Machine-learning estimates, not calculations

crystal; symmetry; system; functional; remark; (0/-) charge transition level below the CBM [eV]
monoclinic HfO2; No. 14; defect pair of substitutional Ti on the Hf site and substitutional K on the Hf site; ML-hybrid DFT (HSE06); shallow levels aren't counted; 4.65